Values estimated by a neural network for real and hypothetical materials (not first-principles results)

Ag₅SbS₄(010) [Cmc2₁]/LaBr₃(10-11) [P6₃/m] interface, lattice match 2; ML-r2SCAN+rVV10 with HSE06 band edges; valence band offset of the film with respect to the substrate 1.36 eV